ML-r2SCAN+U and HSE06 predicts that CrCoF6 (Fm-3m) has a frequency of the strongest IR mode of 569 cm-1.
ML-r2SCAN+rVV10 and r2SCAN predicts that CdC10N2H8Br2 (Cmmm) has a frequency of the strongest IR mode of 1352 cm-1.
ML-r2SCAN gives SrSeS3 (Pnma) a frequency of the strongest IR mode of 283 cm-1.
ML-r2SCAN+rVV10 and r2SCAN gives In7BSb8 (P2_1) a frequency of the strongest IR mode of 500 cm-1.
ML-r2SCAN predicts that RbLa(CO3)2 (C2/c) has a frequency of the strongest IR mode of 1413 cm-1.
ML-r2SCAN predicts that Ac2GeSe4 (Pnma) has a frequency of the strongest IR mode of 107 cm-1.
ML-r2SCAN+rVV10 and r2SCAN predicts that CsHoSe2 (P63/mmc) has a frequency of the strongest IR mode of 129 cm-1.
ML-r2SCAN+rVV10 and r2SCAN gives Zn2CdTe2Se (P1) a frequency of the strongest IR mode of 189 cm-1.
ML-r2SCAN+U and HSE06 gives Na2ZnCoF6 (P21/c) a frequency of the strongest IR mode of 378 cm-1.
ML-r2SCAN+rVV10 and r2SCAN predicts that ordered K1.2Rb0.8InSbO5 (C2/c) has a frequency of the strongest IR mode of 503 cm-1.
ML-r2SCAN+U and HSE06 predicts that LiCrAs2O7 (C2) has a frequency of the strongest IR mode of 802 cm-1.
ML-r2SCAN gives Lu2Zr4O11 (C2/c) a frequency of the strongest IR mode of 375 cm-1.
ML-r2SCAN gives LaNbO4 (I4_1/amd) a frequency of the strongest IR mode of 705 cm-1.
ML-r2SCAN+U and PBEsol+U gives Ba5Ti12NiP2O34 (C2/m) a frequency of the strongest IR mode of 639 cm-1.
ML-r2SCAN+rVV10 and r2SCAN predicts that ScAl9InAg9S20 (I-4) has a frequency of the strongest IR mode of 441 cm-1.
ML-r2SCAN predicts that Na3CrO4F (P-43m) has a frequency of the strongest IR mode of 911 cm-1.
ML-r2SCAN gives K2ZnCS4 (Pmn2_1) a frequency of the strongest IR mode of 933 cm-1.
ML-r2SCAN+U and HSE06 predicts that PbS2(HPO3)3 (Cm) has a frequency of the strongest IR mode of 2351 cm-1.
ML-r2SCAN predicts that Lu3Sc4Pb2Au9O26 (Pmmm) has a frequency of the strongest IR mode of 539 cm-1.
ML-r2SCAN gives Li5Ta3Sb6O25 (Cc) a frequency of the strongest IR mode of 554 cm-1.
ML-r2SCAN+U and HSE06 gives InMoO3 (R32) a frequency of the strongest IR mode of 468 cm-1.
ML-r2SCAN predicts that LiYO2 (I41/amd) has a frequency of the strongest IR mode of 293 cm-1.
ML-r2SCAN and HSE06 gives La2Cu2O5 (Cmcm) a frequency of the strongest IR mode of 329 cm-1.
ML-r2SCAN predicts that SrIn2N2 (P6_3/mmc) has a frequency of the strongest IR mode of 371 cm-1.
ML-r2SCAN predicts that ordered Sr1.5Ca0.5PuN3 (C2/m) has a frequency of the strongest IR mode of 312 cm-1.
ML-r2SCAN+U+rVV10 and HSE06 gives NiMoSeO6 (P2_12_12) a frequency of the strongest IR mode of 715 cm-1.
ML-r2SCAN and HSE06 gives GdBi2O4F (P4/mmm) a frequency of the strongest IR mode of 228 cm-1.
ML-r2SCAN gives Mg2ZnCrN4 (I-42m) a frequency of the strongest IR mode of 708 cm-1.
ML-r2SCAN predicts that LiCuMn3Te4 (Pna2_1) has a frequency of the strongest IR mode of 251 cm-1.
ML-r2SCAN predicts that CdIn2PbP4 (I-4) has a frequency of the strongest IR mode of 289 cm-1.
ML-r2SCAN predicts that Mg4Zn4BrClF14 (P-1) has a frequency of the strongest IR mode of 406 cm-1.
ML-r2SCAN+U and HSE06 predicts that TaNiAlO4 (C2/c) has a frequency of the strongest IR mode of 512 cm-1.